# A fitted model's guesses for known or invented materials (not calculations)

vanadium dioxyfluoride (VO2F) (C2) | ML-DFT-r2SCAN | bulk modulus: 27.9 GPa